Machine-learning estimates, not calculations

- m-HfO<sub>2</sub>, (F<sub>i</sub> + Be<sub>Hf</sub>) complex: estimated HSE06 E<sub>b</sub> for Fermi level in the middle of the gap (positive = bound) 0.06 eV
- sapphire (Al<sub>2</sub>O<sub>3</sub>), (Si<sub>Al</sub> + Fe<sub>Al</sub>) complex: ML-HSE06 (remark: shallow levels aren't counted) donor ionization energy (+/0) 4.39 eV
- 4H-CSi, (Li<sub>i</sub> + B<sub>C</sub>) complex: surrogate HSE06 E<sub>b</sub> for (B<sub>C</sub>-Li<sub>i</sub>)<sup>0</sup> from B<sub>C</sub><sup>-</sup> + Li<sub>i</sub><sup>+</sup> (positive = bound) 1.03 eV
- quartz (O<sub>2</sub>Si) in P3<sub>2</sub>21, #154, interstitial vanadium paired with interstitial Be: ML-predicted HSE06 (remark: shallow levels aren't counted) acceptor ionization energy (0/−) 6.81 eV